## Bi(0001) on HfSi2(101) (C49 structure)
ML-r2SCAN+rVV10 results
remark: this method failed a lab check
work of separation: 0.80 J/m²

## Ir(111) on Sr-ended SrHfO3(101) (orthorhombic perovskite structure)
ML-r2SCAN+rVV10 results
remark: this method failed a lab check
work of separation: 1.03 J/m²

## Pt(001) on rutile-structured GeO2(100)
ML-r2SCAN+rVV10 results
remark: this method failed a lab check
work of separation: 0.64 J/m²

## Pb(111) on ReO3(110)
ML-r2SCAN+rVV10 results
remark: this method failed a lab check
work of separation: 0.60 J/m²

## Au(001) on Sn-terminated Ti2SnC(0001)
ML-r2SCAN+rVV10 results
remark: this method failed a lab check
work of separation: 2.19 J/m²

## Au(001) on Sc-terminated ScB2(0001)
ML-r2SCAN+rVV10 results
remark: this method failed a lab check
work of separation: 4.05 J/m²

## Ag(111) on TiC(110)
ML-r2SCAN+rVV10 results
remark: this method failed a lab check
work of separation: 2.42 J/m²

## Sn(100) on W5Si3(101)
ML-r2SCAN+rVV10 results
remark: this method failed a lab check
work of separation: 2.25 J/m²

## Al(111) on Hf-terminated SrHfO3(101)
ML-r2SCAN+rVV10 results
remark: this method failed a lab check
work of separation: 1.24 J/m²

## Pt3Sn(111) on V-terminated SrVO3(001)
ML-r2SCAN+rVV10 results
remark: this method failed a lab check
work of separation: 1.18 J/m²

## CuPd(110) on V-ended V3Si(001) (A15 structure)
ML-r2SCAN+rVV10 results
remark: this method failed a lab check
work of separation: 4.09 J/m²

## Li(110) on Nb-terminated Nb2AlC(0001)
ML-r2SCAN+rVV10 results
remark: this method failed a lab check
work of separation: 2.24 J/m²

## Ga(010) on Pt2Si(101)
ML-r2SCAN+rVV10 results
remark: this method failed a lab check
work of separation: 2.45 J/m²

## Ca(111) on Ti-terminated Ti2AlN(0001)
ML-r2SCAN+rVV10 results
remark: this method failed a lab check
work of separation: 2.27 J/m²

## CuAu(101) on Sc-terminated ScB2(11−21)
ML-r2SCAN+rVV10 results
remark: this method failed a lab check
work of separation: 2.48 J/m²

## Pt(111) on GeO2(110) (rutile structure)
ML-r2SCAN+rVV10 results
remark: this method failed a lab check
work of separation: 1.03 J/m²

## Ni(001) on SrF2(110)
ML-r2SCAN+rVV10 results
remark: this method failed a lab check
work of separation: 0.65 J/m²

## Ir(001) on CaF2(110)
ML-r2SCAN+rVV10 results
remark: this method failed a lab check
work of separation: 0.66 J/m²

## Ca(001) on Ti2N(101)
ML-r2SCAN+rVV10 results
remark: this method failed a lab check
work of separation: 1.70 J/m²

## CuAu(101) on HfGeO4(001)
ML-r2SCAN+rVV10 results
remark: this method failed a lab check
work of separation: 0.71 J/m²

## Ga(010) on Ti-terminated Ti2SnC(0001)
ML-r2SCAN+rVV10 results
remark: this method failed a lab check
work of separation: 3.69 J/m²

## Ni(111) on SrMoO4(001) (scheelite structure)
ML-r2SCAN+rVV10 results
remark: this method failed a lab check
work of separation: 0.89 J/m²

## Rh(111) on NbN(110)
ML-r2SCAN+rVV10 results
remark: this method failed a lab check
work of separation: 4.21 J/m²

## Pt(001) on Li3PO4(110)
ML-r2SCAN+rVV10 results
remark: this method failed a lab check
work of separation: 0.68 J/m²